Estimates, from a fitted model

Columns: ML-estimated room-temperature thermal conductivity [W/(m K)]; ML-estimated formation enthalpy [eV/atom]
Sn0.27In0.73Te: 0.62 -0.36
Gd2.97Pb0.03Co5O12: 5.3 -2.30
CrGeTe2.99O0.01: 1.65 -0.28
Al4MgSe7: 1.88 -1.19
ZnH3NO5: 1.35 -0.87
InAs0.26P0.74: 17.7 -0.35
K4Be0.99Ir0.01As2: 1.50 -0.52
CrZn2Sn: 9.4 0.01
TlAg8.1Au0.9Te5: 0.204 -0.14
Cu2S3: 10.5 -0.20
Sc0.97Yb0.03BO3: 19.1 -3.37
Y2.6La0.4Ga5O12: 5.6 -2.92
Pd6V4K2Se7: 1.34 -0.71
K2O3: 1.70 -1.09
PdC2H8O3N2: 1.66 -0.59
Zr3Sr7CsO12F3: 1.61 -3.52